A fitted model's guesses for known or invented materials

Task: estimate the ML-r2SCAN result for Sn6TmS8 [Fm-3m].
Answer: phonon-limited resistivity at 300 K 108 μΩ cm

Q: What does ML-r2SCAN with HSE06 band edges give for TiAl2 on AlN(000-1) (remark: this method failed a lab check)?
A: The electron barrier is 1.66 eV.

Q: What does ML-r2SCAN give for Y2Ga2Al5 [P4/mmm]?
A: The shear modulus is 53 GPa.

Q: What does ML-r2SCAN with HSE06's shift give for Al23W31As46 glass (remark: a learned potential made the glass; this method failed a lab check)?
A: The estimated Tauc gap is 2.15 eV.

Q: What does ML-r2SCANh give for AuGaTe2 [I-42d]?
A: The static permittivity is 15.5.

Q: What does ML-r2SCAN give for La3Mg7Ni2 [#166]?
A: The estimated band gap is 0.00 eV.

Task: estimate the ML-r2SCAN result for Ba2LaCrBrO6 [#4] (remark: without LO-TO splitting).
Answer: top optical phonon 872 cm-1

Q: What does an ML model of a learned potential give for amorphous As94Sr6 oxide?
A: The density is 3.63 g/cm³.